Rough figures, taken from calculations and perturbed at random.

We report the approximate r2SCAN meta-GGA highest TS energy among impurity hops for vacancy-mediated Au diffusion on the Ti sublattice in C54 TiSi2 (Fddd) as about 1.3 eV.
We consider hexagonal Cr2AlC(0001) deposited on cubic SrTl(111), for which the approximate r2SCAN+rVV10 work of separation per unit area is about 3.13 J m⁻².
With approximate PBE0, the binding energy E_b for (O_N-V_N) (q = +4) formed from O_N (q = +1) + V_N (q = +3) (energy cost of separating the pair) for O on N's site next to a vacancy of N in wurtzite AlN (P63mc) (remark: O_N–v_N(+4) may not be converged) is -1.38 eV.
The entry for vacancy-mediated B diffusion on the Si sublattice in diamond-cubic Si (Fd-3m, neutral, unpaired electrons: 1) records the approximate HSE06 hybrid DFT energy barrier for three-dimensional migration as 2.0 eV.
The approximate HSE06 + spin-orbit coupling number for the E_v(Zn0.25Cd0.75S) - E_v(ZnS0.75Se0.25) of the ZnxCd1−xS (x = 0.25)/ZnS1−xSex (x = 0.25) heterojunction on a (001) GaAs substrate is about -0.52 eV.
With the approximate r2SCAN meta-GGA functional, the barrier to migration in the [0 0 1] direction for Ca migration by the interstitial mechanism in ZrSiO4 (I41/amd, zircon-type, charge +2) works out to 0.39 eV.
Based on approximate r2SCAN+rVV10 with HSE06 band edges, the E_c(LaYO3) - E_c(MoTe2) for orthorhombic LaYO3(110) on top of hexagonal MoTe2(0001) is estimated at about 4.15 eV.
For a pair made of a Si-site vacancy and interstitial H (V_Si–H_i) in 4H-SiC (remark: v_Si–H_i can rearrange into a lower defect; v_Si can rearrange into a lower defect), approximate r2SCAN meta-GGA gives the binding energy E_b for (V_Si-H_i) (q = -2) formed from V_Si (q = -1) + H_i (q = -1) (energy cost of separating the pair) as 3.43 eV.
System: the VTe2–GeSe monolayer interface; functional: approximate r2SCAN+rVV10; W_ad (unrelaxed): about 0.6 J m⁻².
